Estimates for ideal, clean interfaces

{"formula": "Ba2PbO4(001) [I4/mmm]/CaO(100) [Fm-3m]", "xc": "surrogate r2SCAN+rVV10", "work of separation [J/m²]": 0.6}
{"formula": "BeSe(100) [F-43m]/RbAu(100) [Pm-3m]", "xc": "surrogate r2SCAN+rVV10", "work of separation [J/m²]": 1}